Compound; Symmetry; System; Method; Remark; Result
monoclinic double perovskite CaMoO6Sr2; -; -; ML-r2SCANh; -; low-frequency dielectric constant 22.8
amorphous gallium-germanium-selenium (26 at.% Ga, 23 at.% Ge and 51 at.% Se); -; -; ML-DFT-r2SCAN; a learned potential made the glass; ε_s 15.6
iron-strontium-boron metallic glass (71 at.% Fe, 15 at.% Sr and 14 at.% B); -; -; ML-DFT-r2SCAN; a learned potential made the glass; formation energy 0.14 eV/atom
monoclinic lanthanum tantalate (001)/hexagonal sodium peroxide (0001) heterojunction; -; -; ML-r2SCAN+rVV10 with HSE06 band edges; -; VBM of LaTaO4 relative to NaO -0.99 eV
B in the Ta matrix (T = 500 K); -; -; ML-DFT-r2SCAN; -; GB segregation free energy -2.65 eV
Cu2K2Se4Th; C2/m; Cl_Se; ML-DFT-HSE06; further charges may be stable; (0/-) thermodynamic transition level above the valence band edge 1.74 eV
cobalt-aluminum-yttrium metallic glass (61 at.% Co, 34 at.% Al and 5 at.% Y); -; -; ML-DFT-r2SCAN; a learned potential made the glass; mass density ρ_m 6.35 g/cm3
AlIr2Ti2; P4/mbm; -; ML-DFT-r2SCAN; -; bulk modulus K 202 GPa
amorphous W59Mg41 oxynitride with 51% N; -; -; ML-r2SCAN+rVV10; a learned potential made the glass; Young's modulus E 109 GPa
CDy2O5; Cmcm; (110) surface plane; ML-DFT-r2SCAN; 4f levels left out; ionization energy 6.75 eV
interface of calcium stannate with Sr0.5Pb0.5Hf0.25Ti0.75O3, (001) orientation, at the in-plane lattice constant of AgNbS3; -; -; an ML model of a dielectric-dependent hybrid+SOC; this method failed a lab check; VBM of CaSnO3 relative to Sr0.5Pb0.5Hf0.25Ti0.75O3 -1.83 eV
C2Hf8Pb2Si; Pm-3m; -; ML-r2SCAN+rVV10; -; bulk modulus K 141 GPa
Ba4MnTaO8; P21; -; ML-r2SCAN+U; -; predicted bandgap energy 1.49 eV
AuLaSe3; P21/c; (010) surface plane; ML-DFT-r2SCAN; -; ionization energy 5.56 eV
CaO4V2; P-1; -; ML-r2SCAN+U; -; m_e* 8.0 mₑ
CHf2Pb MAX phase; -; -; ML-DFT-r2SCAN; -; ΔE_f -0.73 eV/atom